Machine-learning estimates, not calculations

formula; functional; remark; W_sep [J/m²]
Cu(001)/TiSi(110) interface; ML-predicted r2SCAN+rVV10; this method has passed no lab check, and failed one on pairs that react; 2.95
Pm-3m Ni3Si(100) grown on P63/m Nb3Se4(11-20); ML-predicted r2SCAN+rVV10; -; 2.1